A machine-learned model estimated all of the following values to approximate the stated functional; they are not calculations or measurements. Some random noise has been added.

Entry for the V3Si (A15)/Si (110) interface with a single scandium interstitial (remark: an idealized interface): ML-predicted r2SCAN segregation energy (minimum dopant energy over interface sites minus its energy within the semiconductor) = -2.2 eV.
[ML-predicted r²SCAN+rVV10] The work of separation for an interface holding 7.4 atoms of chlorine per square nanometre between TiN (001) and LaAlO3 (11-20) (remark: this method failed a lab check: a work of adhesion's change between two substrates) is about 0.56 J m-2.
The ML-predicted r2SCAN data give the segregation energy (energy change on moving the dopant from inside the semiconductor to its most stable interface site) for the antimony-on-Si substitution at the interface between CuGa2 and Si (111) (remark: an idealized interface) as -1.2 eV.
The short answer is that the ML-predicted r2SCAN segregation energy (energy change on moving the dopant from inside the semiconductor to its most stable interface site) for selenium at a site normally held by Si at the interface between Cu (fcc) and Si (111) (remark: an idealized interface) is about -1.9 eV.
For the interfacial work of separation (both surfaces relaxed, impurity retained by the one that binds it more strongly) for the Nb (110)/Si-terminated La2SiO5 (010) interface with 8.1e14 atoms/cm² of fluorine (remark: this method failed a lab check: a work of adhesion's change between two substrates), the ML-predicted r²SCAN+rVV10 value is 1.28 J m-2.
Next is a single lithium interstitial trapped by the vacancy-centred C4V cluster in diamond cubic Si (Fd-3m) (remark: all defects neutral), where ML-predicted HSE06 puts the interstitial trapping energy at 2.8 eV.
The entry for sulfur on the Si sublattice in the interfacial region of Mo3Ga/Si (110) (remark: an idealized interface) records the ML-predicted r2SCAN segregation energy (final minus initial energy as the dopant leaves the semiconductor interior for the best interface site) as -2.9 eV.
In ML-predicted HSE06, the interstitial binding energy (relative to the existing neutral cluster and a distant neutral interstitial, positive if bound) associated with Si containing an extra cobalt atom between lattice sites attached to the vacancy-centred B2V cluster is 3.7 eV.
In the case of Cd on a lattice site neighboring interstitial N in α-Ge, the binding energy E$_b$ (neutral pair from neutral constituents, positive if bound) from ML-predicted HSE06 is 1.5 eV.
Q: What is the ML-predicted r2SCAN segregation energy per dopant atom for an interface between EuSi2 (ThSi2 type) and SiGe (001) containing interstitial zinc (remark: an idealized interface)? A: -2.4 eV.
ML-predicted HSE06 | Fe on Si's site next to Y on Si's site in zinc-blende SiGe (F-43m, an ordered alloy) | complex binding energy for neutral pair from neutral constituents (positive means attraction) | 0.86 eV
When the Ni_Al-Br_O complex in corundum (Al2O3) is treated with ML-predicted HSE06, the binding energy (positive if bound) for neutral pair from neutral constituents is 2.0 eV.
